Rough figures, taken from calculations and perturbed at random

Compound & Symmetry & System & Method & Remark & Result \\
\hline
wurtzite AlN & - & substitutional Y on the Al sublattice next to Zr replacing an Al atom & approximate HSE06 & - & binding energy for Y_Al(0) + Zr_Al(+1) → Y_Al–Zr_Al(+1) 0.18 eV \\
monoclinic ZrO2 & P21/c & Ti_Zr-V_O complex & approximate HSE06 & - & location of ε(+3/+2) above the valence band edge 0.58 eV \\
Hf0.5Zr0.5O2 in hafnia's polar orthorhombic form, with Hf and Zr in alternate (001) planes & - & substitutional lanthanum on the hafnium sublattice & approximate HSE06 & the host may rearrange around La_Hf(+1) & ε(+1/0) referenced to the valence band edge 0.89 eV \\
monoclinic HfO2 & P21/c & Y in place of one Hf atom & approximate HSE06 & - & transition level above valence band (0/-1) 0.48 eV \\
bulk hexagonal BN & - & interstitially diffusing Al with charge +3 & approximate r2SCAN & - & migration barrier (within the (0 0 1) plane) 0.89 eV \\
alpha-Al2O3 & R-3c & La atom occupying an Al site next to Zr substituting for Al & approximate HSE06 & - & transition level above valence band (+2/+1) 0.44 eV \\
GaAs & F-43m & Al_Ga-V_Ga pair [-3], zinc-blende & approximate r2SCAN & - & activation energy for migration (in all three dimensions) 2.19 eV \\
wurtzite GaN & - & Li substituting for Ga next to P on the N site & approximate HSE06 & Li_Ga–P_N can rearrange into a lower defect & (-1/-2) level measured from the valence band maximum 1.97 eV \\
α-quartz SiO2 & - & As on Si's site next to As on Si's site & approximate HSE06 & the host may rearrange around As_Si–As_Si(0); the host may rearrange around As_Si–As_Si(-2) & E(0/-2) − E_VBM 5.22 eV \\
4H-SiC & - & interstitial H paired with the P_Si substitutional defect at nearest-neighbour distance & approximate HSE06 & - & pair binding energy (P_Si(+1) + H_i(-1) → P_Si–H_i(0)) 0.6 eV \\
zinc-blende GaP & - & Au_i^+1 & approximate r2SCAN & - & migration barrier (in all three dimensions) 0.42 eV \\
germanium & - & Bi on Ge's site next to a vacancy of Ge & approximate HSE06 & - & -1/-2 thermodynamic level below the CBM 0.77 eV \\